A fitted model's guesses for real and hypothetical materials (not first-principles results):

When Li2O7W2 in P-1 is calculated with ML-HSE06 hybrid DFT, the predicted band gap is 5.13 eV.